ML estimates for real and hypothetical materials.

ML-r²SCAN+rVV10 predicts that a neutral vacant bromine site in C10H14Br4CoN4 (C2/c) (Br-rich) has a formation energy E_f of 2.68 eV.

ML-r²SCAN+rVV10 with HSE06 band edges gives the KF(100)/PdS2(001) heterojunction, lattice match 2 a valence-band offset (KF minus PdS2) of -2.80 eV.

ML-r²SCAN+rVV10 predicts that tantalum yttrium hafnium oxide glass (Y/(Ta+Y+Hf) = 0.28, Hf/(Ta+Y+Hf) = 0.09) (remark: a learned potential made the glass) has a gravimetric density of 7.43 g/cc.

ML-r²SCAN+rVV10 with HSE06 band edges predicts that Im-3m Ta(111) on P-31m InSiTe3(0001) (remark: this method failed a lab check) has a Schottky barrier Φn of 0.15 eV.

ML-r²SCAN+U+rVV10 and HSE06 gives RbNpS3 (P63/mmc) a low-frequency dielectric constant of 15.7.

ML-HSE06 predicts that Li2In2P2Se6 (C2/m) has a predicted energy gap of 1.71 eV.

ML-r²SCAN gives Pu2TiIn3Pt9 (P-3m1) a Drude plasma frequency of 2.30 eV.

an ML model of a dielectric-dependent hybrid + SOC predicts that KTaO3/AgNbO3 on YInO3(001) (remark: this method failed a lab check) has a conduction-band offset (AgNbO3 minus KTaO3) of -0.64 eV.